ML estimates (not calculations)

[ML-HSE06 + spin-orbit coupling] In0.25Al0.375Ga0.375As/In0.3125Ga0.6875P interface, (110) orientation, at the in-plane lattice constant of GaAs (remark: this method failed a lab check): electron barrier from the first layer into the second layer = 0.06 eV
[ML-HSE06 + spin-orbit coupling] CdTe/Zn0.8125Cd0.1875Te interface, (001) orientation, at the in-plane lattice constant of CdTe (remark: this method failed a lab check): electron barrier from the first layer into the second layer = 0.27 eV
[ML-HSE06 + spin-orbit coupling] Al0.875Ga0.125Sb/Zn0.25Mg0.75Se interface, (001) orientation, at the in-plane lattice constant of ZnTe (remark: this method failed a lab check): electron barrier from the first layer into the second layer = -0.44 eV
[ML-HSE06 + spin-orbit coupling] GaAs0.6875Sb0.3125/AlAs0.5625P0.4375 interface, (001) orientation, at the in-plane lattice constant of AlP (remark: this method failed a lab check): electron barrier from the first layer into the second layer = -0.33 eV
[ML-HSE06 + spin-orbit coupling] Si0.15625Ge0.84375/Sn interface, (001) orientation, at the in-plane lattice constant of Si0.5Ge0.5 (remark: this method failed a lab check): electron barrier from the first layer into the second layer = -0.15 eV
[ML-HSE06 + spin-orbit coupling] In0.625Ga0.375As0.125P0.875/Al0.1875Ga0.8125As interface, (110) orientation, at the in-plane lattice constant of In0.8125Ga0.1875P (remark: this method failed a lab check): electron barrier from the first layer into the second layer = -0.02 eV
[ML-HSE06 + spin-orbit coupling] Si0.96875Sn0.03125/ZnTe interface, (110) orientation, at the in-plane lattice constant of Ge (remark: this method failed a lab check): electron barrier from the first layer into the second layer = 0.64 eV
[ML-HSE06 + spin-orbit coupling] In0.3125Al0.6875N/Mg0.3125Cd0.0625Zn0.625O interface, (0001) orientation, at the in-plane lattice constant of GaN (remark: this method failed a lab check): electron barrier from the first layer into the second layer = 0.08 eV
[ML-HSE06 + spin-orbit coupling] InP/AlSb interface, (110) orientation, at the in-plane lattice constant of GaSb (remark: this method failed a lab check): electron barrier from the first layer into the second layer = 1.14 eV
[ML-HSE06 + spin-orbit coupling] InP/Al0.5625Ga0.4375As0.9375Sb0.0625 interface, (001) orientation, at the in-plane lattice constant of GaAs (remark: this method failed a lab check): electron barrier from the first layer into the second layer = 0.52 eV
[ML-HSE06 + spin-orbit coupling] In0.6875Ga0.3125As/AlAs on GaP0.875Sb0.125(001) (remark: this method failed a lab check): electron barrier from the first layer into the second layer = 0.39 eV
[ML-HSE06 + spin-orbit coupling] In0.25Ga0.75As/Al0.9375Ga0.0625As interface, (001) orientation, at the in-plane lattice constant of In0.375Al0.625As (remark: this method failed a lab check): electron barrier from the first layer into the second layer = 0.52 eV